Estimated by a model fitted to DFT

At the ML-predicted HSE06 level, a nearest-neighbor pair of an extra, interstitial O atom and a Li interstitial in C (Fd-3m) shows a stabilization energy of the pair in Li_i(+1) + O_i(-2) → Li_i–O_i(-1) of 4.26 eV. According to estimated HSE06, the nearest-neighbour pair of an interstitial Zr atom and the Ga-on-Zr substitution in monoclinic ZrO2 has a binding energy evaluated at the host's own trapped hole's level of 0.93 eV. According to surrogate HSE06, the Be_Al-C_O complex in α-Al2O3 has a fixed-charge binding energy (q = -1) of 0.27 eV. According to ML-predicted HSE06, Y on Hf's site next to a vacancy of Hf in monoclinic HfO2 (remark: shallow levels aren't counted) has a transition level for 0/-1 relative to the VBM of 1.11 eV. At the ML-predicted HSE06 level, the Al_Y-Sc_Y pair in bixbyite Y2O3 (remark: shallow levels aren't counted) shows a E(+1/0) − E_VBM of 0.93 eV. At the ML-predicted HSE06 level, C on O's site next to interstitial Li in wurtzite ZnO (P63mc) shows a complex binding energy, C_O(+2) + Li_i(+1) → C_O–Li_i(+3) of -0.56 eV. According to estimated HSE06, a Ga atom occupying a B site paired with substitutional Zn on the B sublattice in zinc-blende BN has a binding energy (positive if they attract) (Ga_B(0) + Zn_B(+1) → Ga_B–Zn_B(+1)) of 0.15 eV. According to ML-predicted HSE06, a chlorine interstitial beside nickel in place of one aluminum atom in rhombohedral perovskite LaAlO3 has a binding energy (positive if they attract) (Ni_Al(-1) + Cl_i(+1) → Ni_Al–Cl_i(0)) of 0.81 eV. According to estimated HSE06, the Ta_Si-Zr_Si complex in β-Si3N4 (remark: shallow levels aren't counted) has a +1/0 level below the conduction band minimum of 2.42 eV. At the ML-estimated HSE06 level, the nearest-neighbour pair of Zn at a site normally held by In and an extra C atom between lattice sites in bixbyite In2O3 shows an energy released by the reaction Zn_In(-1) + C_i(+2) → Zn_In–C_i(+1) of 1.87 eV. According to ML-estimated r2SCAN, Sb_int with charge +1 in ZnSe (F-43m) (zinc-blende) has a migration barrier of 0.62 eV. According to ML-r2SCAN, Al-site F with an adjacent Al vacancy in fcc Al has an energy barrier for diffusion (excluding formation) of 1.22 eV. At the ML-estimated HSE06 level, K on Hf's site next to La on Zr's site in HfZrO4 (Pc) (an ordered alloy) shows a binding energy (attraction positive) for K_Hf(-3) + La_Zr(-1) → K_Hf–La_Zr(-4) of -0.2 eV. According to surrogate HSE06, the Ti_Ga-V_In complex in In0.5Ga0.5As, with In and Ga in alternate (001) planes (the real alloy is mostly random) has a charge-neutral pair binding energy of 1.01 eV. At the estimated HSE06 level, F on S's site next to a vacancy of W in 2H-WS2 (P63/mmc) shows a binding energy (positive if they attract) (F_S(0) + v_W(-2) → F_S–v_W(-2)) of 2.33 eV. At the ML-predicted HSE06 level, a chromium interstitial next to interstitial lithium in alpha-quartz SiO2 (P3221) shows a binding energy associated with Cr_i(+2) + Li_i(+1) → Cr_i–Li_i(+3) of -1.65 eV. At the surrogate HSE06 level, a single O atom replacing Sb next to the Y-on-Ga substitution in zinc-blende GaSb shows a binding energy of the neutral pair of 1.02 eV. At the estimated HSE06 level, Ag on Zn's site next to Te on S's site in zinc-blende ZnS shows a binding energy, neutral complex from neutral partners of 0.47 eV. At the estimated HSE06 level, Pd on Si's site next to interstitial Mn in silicon shows a binding energy evaluated at the valence band's top of 0.52 eV. At the ML-predicted HSE06 level, substitutional Ga on the Mo site with substitutional Sc on the Mo site as its nearest neighbour in 2H-MoS2 shows a binding energy with the Fermi level at the valence band's top of 0.42 eV. According to ML-HSE06, As at a Si site paired with a K_Si substitution in 4H-SiC has a binding energy with the Fermi level at the conduction band's bottom of 1.22 eV. According to ML-estimated HSE06, the nearest-neighbour configuration of substitutional La on the Ga site and As on the Ga sublattice in InGaZnO4 (P2/m) (an ordered alloy) has a binding energy (positive if they attract) (As_Ga(+2) + La_Ga(0) → As_Ga–La_Ga(+2)) of 0.25 eV. According to ML-r2SCAN, vacancy-mediated Ta_Al (V_Al partner) carrying total charge -1 in AlN (P63mc) (wurtzite) has a kinetic barrier to long-range diffusion of 2.95 eV. At the ML-estimated HSE06 level, a nearest-neighbor pair of Mg substituting for Ge and substitutional Ga on the Ge sublattice in diamond-cubic Ge shows a E_B (neutral) of -0.08 eV. At the ML-HSE06 level, the Cl_O-Mo_Zr complex in zircon, ZrSiO4 (remark: shallow levels aren't counted) shows a (+3/+2) level measured from the valence band maximum of 2.27 eV. According to ML-predicted HSE06, the manganese interstitial complexed with the vanadium interstitial in cubic CeO2 (remark: shallow levels aren't counted) has a (6+/5+) charge transition level above the VBM of 1.48 eV. At the surrogate HSE06 level, one Sr atom in place of a host Ga atom with the Be_i defect as its nearest neighbour in beta-Ga2O3 (C2/m) shows a complex binding energy for total charge +1 of 1.1 eV. At the ML-HSE06 level, an extra H atom between lattice sites adjacent to substitutional Fe on the Ge site in rutile GeO2 (remark: shallow levels aren't counted) shows a position of the +1/0 level above the VBM of 0.97 eV. According to surrogate r2SCAN, vacancy-mediated chlorine diffusion in InP (F-43m) (zinc-blende, on P's site, paired with a vacancy of P, charge -1) has a hopping barrier for long-range diffusion of 2.31 eV. According to surrogate r2SCAN, the interstitial Ru atom [+1] in BAs (zinc-blende) has a migration barrier of 1.97 eV. At the estimated r2SCAN level, C on interstitial sites in the 0 charge state in SnO (tetragonal) shows a rate-limiting migration barrier of 1.2 eV. At the ML-HSE06 level, Ta replacing a Sn atom paired with a F_i interstitial in rutile SnO2 shows a binding energy evaluated at the valence band's top of 0.05 eV.